According to ML-r2SCAN+rVV10, amorphous Mg50Sn32Al18 oxide (remark: a learned potential made the glass) has a modulus of elasticity of 134 GPa. According to ML-HSE06, Rb4InPbBi2Au2 (space group Pccm, No. 49) has a heat of formation of -0.39 eV atom⁻¹. According to ML-r2SCAN, the NbZn3/6H-SiC(0001) metal-semiconductor junction has an interfacial energy of 1.73 J/m2. According to an ML model of a dielectric-dependent hybrid + SOC, CaSnO3/NaSbO3 on K0.5Na0.5TaO3(001) (remark: this method failed a lab check) has a valence-band edge of CaSnO3 above that of NaSbO3 of -0.05 eV. At the ML-r2SCAN+rVV10 level, a-(Y2O3)0.521(ZrO2)0.347(Nb2O5)0.132 (remark: a learned potential made the glass) shows a modulus of elasticity of 117 GPa. At the ML-r2SCAN with HSE06 band edges level, Si_Zr in Pb5Zr4MoO15 (space group Cm, No. 8) (in the growth regime where the defect forms most readily) (remark: further charges may be stable) shows a defect formation energy at mid-gap of 1.24 eV. According to ML-r2SCAN with hybrid band edges, the a-Zr0.6Zn0.4O1.6–SiGe interface (remark: a learned potential made the glass; this method failed a lab check) has a conduction-band edge of Zr0.6Zn0.4O1.6 above that of SiGe of 1.45 eV. At the ML-HSE06, on the structure from r2SCAN+U level, NaVO(PO4) (space group Pnma) shows an optical permittivity ε_opt of 3.20.